Machine-learning estimates, not calculations

the Nb(110)–GaN(11−20) interface was studied in surrogate r²SCAN+rVV10 (remark: this method failed its lab check), where its work of interfacial separation per unit area equals 3 J/m².
Within surrogate r²SCAN+rVV10, R-3c CaCO3(10-14) on F-43m ZnS(110) is found to have an interface separation energy of 0.4 J/m².
Cmcm Y3Ge4(001) on Pm-3m ScRh3(100) was studied in surrogate r²SCAN+rVV10, where its interface separation energy equals 3.8 J/m².
Within surrogate r²SCAN+rVV10, a rhombohedral Bi3Se4(0001)/orthorhombic GeS(100) stack (remark: this method failed a lab check: work of separation) is found to have an interface separation energy of 0.3 J/m².
Within surrogate r²SCAN+rVV10, Immm RbO(001) on I-42m Cu2HgSiTe4(001) is found to have an interface separation energy of 0.3 J/m².
a tetragonal AgYTe2(001)/cubic SnTe(100) stack was studied in surrogate r²SCAN+rVV10, where its interface separation energy equals 0.4 J/m².
a trigonal MgBr2(0001)/rhombohedral Ga3PO7(11-20) stack was studied in surrogate r²SCAN+rVV10, where its interface separation energy equals 0.3 J/m².
a trigonal Ti2O(10-10)/monoclinic Ta6S(001) stack was studied in surrogate r²SCAN+rVV10, where its interface separation energy equals 4.6 J/m².
Within surrogate r²SCAN+rVV10, a hexagonal Ti2AlN(10-10)/tetragonal TiSb2(110) stack is found to have an interface separation energy of 1.4 J/m².
an orthorhombic ScGe(010)/tetragonal Ca3BN3(110) stack was studied in surrogate r²SCAN+rVV10 (remark: this method failed a lab check: work of separation), where its interface separation energy equals 1.2 J/m².
a rhombohedral Sb2Te3(0001)/trigonal SrGeTeO6(11-22) stack was studied in surrogate r²SCAN+rVV10, where its interface separation energy equals 0.4 J/m².
Within surrogate r²SCAN+rVV10, I-42d ZnGeP2(110) on Fd-3m C(110) is found to have an interface separation energy of 2.4 J/m².
Within surrogate r²SCAN+rVV10, a trigonal SrGeTeO6(0001)/orthorhombic ScAlN2(100) [wurtzite (11-20)] stack is found to have an interface separation energy of 1 J/m².
a cubic MgPd(111)/trigonal Co2AlSi2(0001) stack was studied in surrogate r²SCAN+rVV10, where its interface separation energy equals 3 J/m².
Within surrogate r²SCAN+rVV10, P63mc CdSe(11-20) on Pca21 ZrO2(110) is found to have an interface separation energy of 0.7 J/m².
Within surrogate r²SCAN+rVV10, P-421c Pd4Se(100) on R-3c InF3(01-12) (remark: this method failed a lab check: work of separation) is found to have an interface separation energy of 1 J/m².